# ML estimates for known or invented materials

Pt45Ag2Ni4Fe6Ba3 (space group Cm)
functional: ML-r2SCAN meta-GGA
cohesive energy with SOC: 5.10 eV atom⁻¹

TlBr2Cl (space group Pnna)
functional: ML-r2SCAN+rVV10
cohesive energy with SOC: 2.16 eV atom⁻¹

Ni14P2Ir2PtRh2 (space group P-1)
functional: ML-r2SCAN meta-GGA
cohesive energy with SOC: 4.84 eV atom⁻¹

VHg2PBrF13 (space group P1)
functional: ML-r2SCAN+rVV10
cohesive energy with SOC: 3.54 eV atom⁻¹

K4Tl2SnTeCl12 (space group P-1)
functional: ML-r2SCAN+rVV10
cohesive energy with SOC: 2.91 eV atom⁻¹

Ir4Cr (space group I4/m)
functional: ML-r2SCAN meta-GGA
cohesive energy with SOC: 5.99 eV atom⁻¹

Ni4Hf3As4 (space group I-42m)
functional: ML-r2SCAN meta-GGA
cohesive energy with SOC: 5.13 eV atom⁻¹

Sn2Au6Ge (space group C2/m)
functional: ML-r2SCAN meta-GGA
cohesive energy with SOC: 3.46 eV atom⁻¹

AuNb5Zr4 (space group P4/mmm)
functional: ML-r2SCAN meta-GGA
cohesive energy with SOC: 5.84 eV atom⁻¹

MnGe7Te5Se3 (space group I-4)
functional: ML-r2SCAN+rVV10
cohesive energy with SOC: 3.20 eV atom⁻¹

SrMgZn8Ga2Ir2 (space group R3m)
functional: ML-r2SCAN meta-GGA
cohesive energy with SOC: 2.71 eV atom⁻¹

SnCdGeO5 (space group P-4m2)
functional: ML-r2SCAN meta-GGA
cohesive energy with SOC: 4.41 eV atom⁻¹

CrHf3Na3Sb3 (space group R3m)
functional: ML-r2SCAN meta-GGA
cohesive energy with SOC: 3.57 eV atom⁻¹

OPt2 (space group P6/mmm)
functional: ML-r2SCAN meta-GGA
cohesive energy with SOC: 4.53 eV atom⁻¹

Sr4IrIn8 (space group C2/m)
functional: ML-r2SCAN meta-GGA
cohesive energy with SOC: 2.92 eV atom⁻¹

Au5Rh7 (space group C2/m)
functional: ML-r2SCAN meta-GGA
cohesive energy with SOC: 4.43 eV atom⁻¹

PrWScO6 (space group P2_1)
functional: ML-r2SCAN meta-GGA
cohesive energy with SOC: 6.89 eV atom⁻¹

Pd3Cu3In2 (space group Pmmm)
functional: ML-r2SCAN meta-GGA
cohesive energy with SOC: 3.90 eV atom⁻¹

VSnCuSe4 (space group Imma)
functional: ML-r2SCAN meta-GGA
cohesive energy with SOC: 3.63 eV atom⁻¹

Co11Ni6Sn3Ge3B (space group P4/mmm)
functional: ML-r2SCAN meta-GGA
cohesive energy with SOC: 4.44 eV atom⁻¹

CdRb2Br2F2 (space group I4/mmm)
functional: ML-r2SCAN+rVV10
cohesive energy with SOC: 3.25 eV atom⁻¹

PdCu2Sb2 (space group P21/c)
functional: ML-r2SCAN meta-GGA
cohesive energy with SOC: 3.49 eV atom⁻¹

Mg3CaSrBaSe6 (space group Pmc2_1)
functional: ML-r2SCAN+rVV10
cohesive energy with SOC: 4.18 eV atom⁻¹

CuScSi (space group P-62m)
functional: ML-r2SCAN meta-GGA
cohesive energy with SOC: 4.84 eV atom⁻¹